Surrogate-model predictions

When Hf interstitial migration in θ-Al2O3 (neutral) is calculated with ML-estimated DFT (r2SCAN), the migration barrier is 1.11 eV. We ran ML-predicted hybrid DFT (HSE06) on vacancy-mediated C diffusion on the N sublattice in orthorhombic Si2N2O (neutral) and found that its migration barrier is 4.6 eV. When substitutional B on the Si site adjacent to substitutional Se on the Si site in 4H-SiC is calculated with ML-estimated hybrid DFT (HSE06), the complex binding energy (neutral pair from neutral constituents, positive = bound) is 2.56 eV. We ran surrogate hybrid DFT (HSE06) on substitutional As on the Si site adjacent to substitutional Nb on the Si site in alpha-quartz SiO2 and found that its complex binding energy ((As_{Si}-Nb_{Si})^{2+} from As_{Si}^{+} + Nb_{Si}^{+}, positive = bound) is -0.75 eV. When substitutional Br on the N site adjacent to interstitial Fe in beta-Si3N4 in #176 is calculated with estimated hybrid DFT (HSE06) (remark: shallow levels aren't counted), the double acceptor level (−/2−) below Ec is 0.71 eV. When W on Hf's site next to interstitial Fe in HfO2 in Pca21 is calculated with ML-estimated hybrid DFT (HSE06), the complex binding energy ((W_{Hf}-Fe_{i})^{6+} from W_{Hf}^{2+} + Fe_{i}^{4+}, positive = bound) is -1.12 eV. We ran ML-hybrid DFT (HSE06) on substitutional La on the Ga site adjacent to interstitial Be in wurtzite GaN and found that its complex binding energy (p-type limit, EF = Ev, positive = bound) is 0.23 eV. We ran surrogate DFT (r2SCAN) on B interstitial migration in rutile GeO2 (-1 charge state) and found that its migration barrier is 1.65 eV. When substitutional Mg on the Zn site adjacent to interstitial Fe in InGaZnO4 in #10 (ordered alloy) is calculated with surrogate hybrid DFT (HSE06) (remark: shallow levels aren't counted), the triple donor level (3+/2+) above Ev is 0.73 eV. When substitutional Sr on the Zn site adjacent to a Zn vacancy in sphalerite (ZnS) is calculated with ML-hybrid DFT (HSE06), the complex binding energy (EF = Ev + Eg/2, positive = bound) is 0.44 eV. We ran estimated hybrid DFT (HSE06) on B on the N site adjacent to substitutional Se on the N site in h-BN (remark: shallow levels aren't counted) and found that its acceptor level (0/−) below Ec is 1.92 eV. When C on Ge's site next to interstitial H in zinc-blende SiGe in F-43m (an ordered alloy) is calculated with surrogate hybrid DFT (HSE06), the complex binding energy ((C_{Ge}-H_{i})^{0} from C_{Ge}^{0} + H_{i}^{0}, positive = bound) is 1.34 eV. We ran surrogate hybrid DFT (HSE06) on substitutional Zr on the Cd site adjacent to interstitial Co in sphalerite-type CdTe and found that its complex binding energy ((Zr_{Cd}-Co_{i})^{3+} from Zr_{Cd}^{2+} + Co_{i}^{+}, positive = bound) is -0.59 eV. When vacancy-mediated P diffusion on the As sublattice in zinc-blende AlAs (-1 charge state) is calculated with ML-predicted DFT (r2SCAN), the migration barrier is 2.51 eV. We ran ML-DFT (r2SCAN) on vacancy-mediated Ca diffusion on the Zr sublattice in monoclinic ZrO2 (-6 charge state) and found that its migration barrier is 2.47 eV. When substitutional Mg on the W site adjacent to substitutional Ti on the W site in 2H-WSe2 is calculated with ML-hybrid DFT (HSE06), the complex binding energy (p-type limit, EF = Ev, positive = bound) is 0.66 eV. When vacancy-mediated B diffusion on the Ru sublattice in hcp Ru is calculated with estimated DFT (r2SCAN), the migration barrier is 1.6 eV. When Be on C's site next to In on C's site in C in Fd-3m is calculated with surrogate hybrid DFT (HSE06) (remark: shallow levels aren't counted), the donor level (+/0) above Ev is 0.62 eV. We ran ML-hybrid DFT (HSE06) on substitutional Sn on the Zn site adjacent to interstitial Cu in wurtzite ZnO in #186 and found that its complex binding energy ((Sn_{Zn}-Cu_{i})^{+} from Sn_{Zn}^{+} + Cu_{i}^{+} + e⁻, positive = bound) is 0.2 eV. When substitutional F on the O site adjacent to interstitial Mn in anatase TiO2 is calculated with ML-hybrid DFT (HSE06), the complex binding energy ((F_{O}-Mn_{i})^{6+} from F_{O}^{+} + Mn_{i}^{5+}, positive = bound) is -0.52 eV. We ran ML-estimated hybrid DFT (HSE06) on substitutional Li on the La site adjacent to interstitial Ni in hexagonal La2O3 (remark: shallow levels aren't counted) and found that its double donor level (2+/+) above Ev is 0.91 eV. When substitutional Ag adjacent to interstitial Li in Si-I is calculated with ML-predicted hybrid DFT (HSE06) (remark: shallow levels aren't counted), the donor level (+/0) above Ev is 0.36 eV. We ran estimated hybrid DFT (HSE06) on substitutional Li on the Al site adjacent to substitutional Sn on the Al site in 2H-AlN and found that its complex binding energy ((Li_{Al}-Sn_{Al})^{-} from Li_{Al}^{2-} + Sn_{Al}^{+}, positive = bound) is 1.21 eV. We ran surrogate hybrid DFT (HSE06) on substitutional As on the S site adjacent to substitutional Ca on the Mo site in 2H-MoS2 in #194 (remark: shallow levels aren't counted) and found that its double acceptor level (−/2−) above Ev is 0.99 eV.